Rough figures, taken from calculations and perturbed at random.

Property: binding energy of the solute-vacancy pair (positive when bound); system: vacancy-mediated vanadium diffusion on the Nb sublattice in bcc Nb (Im-3m); approximate r2SCAN value: about 0.14 eV.
The approximate r2SCAN prediction for the binding energy of the solute-vacancy pair (positive when bound) of V_Al-mediated Re_Al diffusion in fcc Al (Fm-3m) (remark: The lowest form has the vacancy as far from the guest as the definition allows, so they may repel, and be kept together only by the definition) is about 0.04 eV.
In approximate r2SCAN, the binding energy of the solute-vacancy pair (positive when bound) associated with V_Mo-mediated Mg_Mo diffusion in bcc Mo (Im-3m) is about 0.19 eV.
With exchange and correlation described by approximate r2SCAN, the binding energy of the solute-vacancy pair (positive when bound) for V_Nb-mediated Pd_Nb diffusion in bcc Nb (Im-3m) is 0.3 eV.
When V_Ta-mediated Pd_Ta diffusion in bcc Ta (Im-3m) is treated with approximate r2SCAN, the binding energy of the solute-vacancy pair (positive when bound) is 0.3 eV.
With exchange and correlation described by approximate r2SCAN, the binding energy of the solute-vacancy pair (positive when bound) for vacancy-mediated vanadium diffusion on the Ag sublattice in fcc Ag (Fm-3m) is 0.02 eV.
Approximate r2SCAN puts the binding energy of the solute-vacancy pair (positive when bound) for V_Ru-mediated Re_Ru diffusion in hcp Ru (P63/mmc) at about 0.0 eV.
The value we adopt for the approximate r2SCAN binding energy of the solute-vacancy pair (positive when bound) of V_Ag-mediated W_Ag diffusion in fcc Ag (Fm-3m) (remark: The lowest form has the vacancy as far from the guest as the definition allows, so they may repel, and be kept together only by the definition) is about 0.0 eV.
For reference, the approximate r2SCAN binding energy of the solute-vacancy pair (positive when bound) for Ga migration by the vacancy mechanism in Ni (Fm-3m, fcc, on Ni's site, paired with a vacancy of Ni) is 0.12 eV.
For V_Nb-mediated Re_Nb diffusion in bcc Nb (Im-3m), we find the approximate r2SCAN binding energy of the solute-vacancy pair (positive when bound) to be 0.18 eV.
Using approximate r2SCAN, we find that the binding energy of the solute-vacancy pair (positive when bound) for V_Cu-mediated Cr_Cu diffusion in fcc Cu (Fm-3m) is about 0.0 eV.
The short answer is that the approximate r2SCAN binding energy of the solute-vacancy pair (positive when bound) for Mo migration by the vacancy mechanism in Nb (Im-3m, bcc, on Nb's site, paired with a vacancy of Nb) is 0.13 eV.
Next is V_Ag-mediated Zr_Ag diffusion in fcc Ag (Fm-3m), where approximate r2SCAN puts the binding energy of the solute-vacancy pair (positive when bound) at -0.02 eV.
The short answer is that the approximate r2SCAN binding energy of the solute-vacancy pair (positive when bound) for V_Au-mediated Ru_Au diffusion in fcc Au (Fm-3m) is 0.03 eV.
According to approximate r2SCAN, the binding energy of the solute-vacancy pair (positive when bound) for V_Ni-mediated Cu_Ni diffusion in fcc Ni (Fm-3m) equals about 0.0 eV.
Approximate r2SCAN puts the binding energy of the solute-vacancy pair (positive when bound) for Au migration by the vacancy mechanism in Ta (Im-3m, bcc, on Ta's site, paired with a vacancy of Ta) at about 0.2 eV.
